Rough figures, taken from calculations and perturbed at random.

The metastable (5+/6+) defect level below the bottom of the conduction band for a Ti-for-Zr substitution paired with a N-for-O substitution in monoclinic zirconia (P21/c, No. 14) (remark: N_O–Ti_Zr(+5) may not be converged), according to approximate HSE06, is 5.40 eV.
Within the approximate HSE06 approximation, the metastable (−/0) defect level below the bottom of the conduction band for a C-for-Si substitution in β-silicon nitride takes the value 1.42 eV.
[approximate HSE06] The metastable (+/2+) defect level below the bottom of the conduction band for Si on Y's site next to Si on Y's site in cubic Y2O3 (Ia-3) is about 1.30 eV.
Result for a Ga vacancy defect paired with an As vacancy defect in CuAu-I ordered InGaAs2 (chemically ordered alloy), approximate HSE06 level, metastable (−/0) defect level below the bottom of the conduction band: 0.49 eV.
Property: metastable (2−/−) defect level below the bottom of the conduction band; system: H at an interstitial site paired with a Sc-for-Hf substitution in HZO (HfZrO4) (Pc, No. 7, chemically ordered alloy); approximate HSE06 value: 2.18 eV.
Approximate HSE06 metastable (+/2+) defect level below the bottom of the conduction band for an O vacancy defect paired with a Hf-for-Si substitution in α-quartz silica (P3221, No. 154) (remark: Hf_Si–v_O(+2) may not be converged): 3.9 eV.
If approximate HSE06 is used for C on O's site next to Ga on Al's site in alpha-Al2O3 (R-3c), the resulting metastable (+/2+) defect level below the bottom of the conduction band is 5.04 eV.
Applied to a C-for-O substitution paired with a C-for-O substitution in HZO (HfZrO4) (Pc, No. 7, chemically ordered alloy) (remark: a level of C_O–C_O may be missing), approximate HSE06 gives the metastable (3−/2−) defect level below the bottom of the conduction band as 0.25 eV.
Question: For Si on Al's site next to Zn on Al's site in α-Al2O3 (R-3c), what is the metastable (2−/−) defect level below the bottom of the conduction band in approximate HSE06? Answer: about 1.30 eV.
The approximate HSE06 data give the metastable (2+/3+) defect level below the bottom of the conduction band for a Sn-for-Zn substitution paired with an Al-for-Zn substitution in wurtzite zinc oxide (P63mc, No. 186) as about 0.1 eV.
Approximate HSE06 metastable (−/0) defect level below the bottom of the conduction band for Ga on Ge's site next to a vacancy of O in rutile GeO2 (P42/mnm): 0.5 eV.
Method: approximate HSE06; property: metastable (−/0) defect level below the bottom of the conduction band; structure: an O-for-N substitution in β-silicon nitride (remark: the host may rearrange around O_N(-1)); value: 2.1 eV.
For the metastable (0/+) defect level below the bottom of the conduction band of H at an interstitial site paired with H at an interstitial site in w-aluminum nitride, approximate HSE06 yields about 5.29 eV.
The predicted metastable (0/+) defect level below the bottom of the conduction band for an O vacancy defect paired with an Y-for-Ge substitution in alpha-quartz germanium dioxide, using approximate HSE06, is about 1.3 eV.
Density functional theory with approximate HSE06 puts the metastable (4+/5+) defect level below the bottom of the conduction band for a C-for-O substitution paired with an Al-for-Zr substitution in monoclinic zirconia (remark: the host may rearrange around Al_Zr–C_O(+5); Al_Zr–C_O(+5) may not be converged) at 2.12 eV.
Result for O at an interstitial site paired with H at an interstitial site in 4H-silicon carbide, approximate HSE06 level, metastable (−/0) defect level below the bottom of the conduction band: 1.47 eV.
In this work, the metastable (2−/−) defect level below the bottom of the conduction band for H at an interstitial site paired with a C-for-As substitution in cubic aluminum arsenide at the approximate HSE06 level is 0.88 eV.
Going by approximate HSE06, the metastable (−/0) defect level below the bottom of the conduction band for an Al-for-Hf substitution paired with an Al-for-Hf substitution in HZO (HfZrO4) (Pc, No. 7, chemically ordered alloy) (remark: the host may rearrange around Al_Hf–Al_Hf(0)) should be about 3.48 eV.
